Properties predicted by machine learning (not calculations)

ML-r²SCAN+rVV10 gives a film of Y2C(0001) (R-3m) on BaSnO3(100) (Pm-3m) (remark: this method failed a lab check) a work of separation of 3.90 J/m². ML-r²SCAN+rVV10 gives a film of Ta2Ni(110) (I4/mcm) on Sn(101) (I41/amd) (remark: this method failed a lab check) a work of separation of 3.50 J/m². ML-r²SCAN+rVV10 predicts that a film of LaOBr(001) (P4/nmm) on CuAl2(101) (I4/mcm), lattice match 2 (remark: this method failed a lab check) has a work of separation of 0.31 J/m². ML-r²SCAN+rVV10 predicts that F-43m CdS(110) on I41/amd LuVO4(110) (remark: this method failed a lab check) has a work of separation of 0.56 J/m². ML-r²SCAN+rVV10 predicts that a film of Al2O3(0001) (R-3c) on RuAs2(010) (Pnnm), lattice match 2 (remark: this method failed a lab check) has a work of separation of 0.58 J/m². ML-r²SCAN+rVV10 gives a film of BaMg2Sb2(10-11) (P-3m1) on HfO2(100) (P42/nmc) (remark: this method failed a lab check) a work of separation of 1.09 J/m². ML-r²SCAN+rVV10 gives R-3m NaLuS2(0001) on Fm-3m NdSb(100), fit 2 (remark: this method failed a lab check) a work of separation of 0.36 J/m². ML-r²SCAN+rVV10 gives a film of Pd(110) (Fm-3m) on Bi12GeO20(110) (I23) (remark: this method failed a lab check) a work of separation of 1.38 J/m².